Predictions of a model fitted to DFT for real and hypothetical materials (not first-principles results)

IrErH₆ (R3̄m), temperature: 300
functional: ML-r²SCAN+rVV10
isotopically pure average lattice thermal conductivity at 300 K (r2SCAN, BTE): 7.1 W/mK

a-ZrO₂ covered by crystalline NbZrC₂, interfacial oxygen 7 nm⁻²
functional: ML-DFT-r2SCAN
remark: a learned potential made the glass
unrelaxed W_ad: 2.98 J/m^2